Surrogate-model predictions

When C on N's site next to Zn on Al's site in wurtzite AlN (space group P63mc) is calculated with ML-predicted HSE06 (remark: shallow levels aren't counted), the E(−/2−) - E_VBM is 2.9 eV.
When a N atom occupying an O lattice site next to a N interstitial in B4 ZnO is calculated with ML-predicted HSE06, the pairing energy for N_O× + N_i•• → (N_O-N_i)•• (positive if bound) is 2.23 eV.
When a Sc atom occupying a Ce lattice site next to a Si atom occupying a Ce lattice site in cubic CeO2 is calculated with surrogate HSE06 (remark: shallow levels aren't counted), the E(0/−) - E_VBM is 0.99 eV.
We ran ML-r2SCAN on interstitial F (F_i) diffusion in TiO2 (space group I41/amd) (anatase, q = +1) and found that its migration barrier is 1.55 eV.
We ran estimated HSE06 on an I atom occupying an O lattice site next to a Li interstitial in cubic Y2O3 (remark: shallow levels aren't counted) and found that its E_CBM - E(0/2−) is 0.08 eV.
We ran ML-estimated HSE06 on a Sc atom occupying a C lattice site next to a native C interstitial in 4H-SiC (space group P63mc) (remark: shallow levels aren't counted) and found that its E(0/−) - E_VBM is 2.43 eV.
We ran ML-estimated HSE06 on a Ta atom occupying a Cu lattice site next to a Be interstitial in Cu2O (space group Pn-3m) and found that its pairing energy for Ta_Cu• + Be_i• → (Ta_Cu-Be_i)•• (positive if bound) is 0.11 eV.
When a La atom occupying a Mo lattice site next to a N atom occupying a S lattice site in 2H-MoS2 (space group P63/mmc) is calculated with ML-predicted HSE06 (remark: shallow levels aren't counted), the E_CBM - E(−/2−) is 0.51 eV.
When a Pd atom occupying a Ge lattice site next to a Ge vacancy in zinc-blende Si0.5Ge0.5 (alloy in an ordered configuration) is calculated with estimated HSE06, the pairing energy for Pd_Ge′ + V_Ge′ → (Pd_Ge-V_Ge)′′ (positive if bound) is 1.07 eV.
We ran ML-r2SCAN on Br migration by the interstitial mechanism in SnO (space group P4/nmm) (tetragonal, charge +1) and found that its migration barrier is 0.79 eV.
We ran surrogate HSE06 on a C atom occupying a Ga lattice site next to a F interstitial in monoclinic Ga2O3 and found that its pairing energy for C_Ga• + F_i× → (C_Ga-F_i)• (positive if bound) is 1.12 eV.
When Ba on Hf's site next to F on O's site in HfZrO4 (space group Pc) (an ordered alloy) is calculated with estimated HSE06, the pairing energy for Ba_Hf′′ + F_O′ → (Ba_Hf-F_O)′′′ (positive if bound) is 0.75 eV.
When an Al atom occupying a Ge lattice site next to a Ni interstitial in rutile GeO2 (space group P42/mnm) is calculated with surrogate HSE06 (remark: shallow levels aren't counted), the E(+/0) - E_VBM is 2.33 eV.
When a Lu atom occupying a Si lattice site next to a Sn atom occupying a Si lattice site in low quartz (SiO2) is calculated with surrogate HSE06, the pairing energy for Lu_Si′ + Sn_Si× → (Lu_Si-Sn_Si)′ (positive if bound) is -0.14 eV.
We ran surrogate HSE06 on substitutional Zn next to a N interstitial in diamond cubic Si (space group Fd-3m) and found that its pairing energy for Zn_Si′ + N_i× → (Zn_Si-N_i)′ (positive if bound) is 1.57 eV.
When an O atom occupying a N lattice site next to a Na interstitial in β-Si3N4 (space group P63/m) is calculated with surrogate HSE06 (remark: shallow levels aren't counted), the E(0/2−) - E_VBM is 4.44 eV.